Crystal & Symmetry & Functional & Remark & Result \\
\hline
β-Al$_{0.5}$In$_{0.25}$Ga$_{1.25}$O$_3$/β-(Al$_{0.75}$In$_{0.25}$)$_2$O$_3$ heterojunction, strained to β-AlIn$_{0.5}$Ga$_{0.5}$O$_3$ (010) & - & an ML model of a dielectric-dependent hybrid+SOC & this method failed a lab check & CBO (β-Al$_{1.5}$In$_{0.5}$O$_3$ − β-Al$_{0.5}$In$_{0.25}$Ga$_{1.25}$O$_3$) 0.6 eV \\
Ba$_2$BiCaO$_5$ & Cmc2$_1$ & ML-DFT-r2SCAN & - & free-carrier plasma frequency 1.3 eV \\
As$_2$Fe$_6$Si & P$\bar{6}$2m & ML-DFT-r2SCAN & - & modulus of rigidity (G) 59 GPa \\
amorphous Si60Al33Ti7 oxide & - & an ML model of a learned potential & - & ρ$_{mass}$ 2.4 g/cc \\